# Learned estimates of DFT results for real and hypothetical materials

ML-HSE06 hybrid DFT run on Sr2CoSbO6 in P21/c finished: predicted energy gap = 2.85 eV